Surrogate-model predictions

* α-Al2O3, complex of a Hf_Al substitution and a Fe atom at an interstitial site: estimated HSE06 (remark: shallow levels aren't counted) transition level above valence band (-1/-2) 7.98 eV
* HfO2 (Pca21), nearest-neighbour pair of an extra Na atom between lattice sites and substitutional Cu on the Hf site: surrogate HSE06 (remark: shallow levels aren't counted) transition level for -1/-2 relative to the VBM 2.56 eV